formula	symmetry	theory	inverse volume compressibility [GPa]
Ag2VO6As	C2/m	ML-DFT-r2SCAN	64
Sc2Gd3	P42/mnm	ML-DFT-r2SCAN	41
Ga3IrHf3Ge2	P-62m	ML-DFT-r2SCAN	144
Cu2In3Rh3	Immm	ML-DFT-r2SCAN	157
RuIr2Zn8Nb	Pmmn	ML-DFT-r2SCAN	164
MgGe5AsPt8	P-6m2	ML-DFT-r2SCAN	168
Sn6Lu20Ge9	Cm	ML-DFT-r2SCAN	73
CoRuIr6	P4/mmm	ML-DFT-r2SCAN	329
Ti2NSe2	R-3m	ML-r²SCAN+rVV10	50
YPSi	Cmcm	ML-DFT-r2SCAN	90
Ba8NF3S3	R-3m	ML-r²SCAN+rVV10	39
Ba20TeAs8S3O4	Cmc21	ML-r²SCAN+rVV10	37
SrGe2As2	I4/mmm	ML-DFT-r2SCAN	51
Gd4Fe4Te3MoO24	P21	ML-r²SCAN+U	138
La5GeSe4	C2221	ML-r²SCAN+rVV10	70
Cr3P2	Cmcm	ML-DFT-r2SCAN	95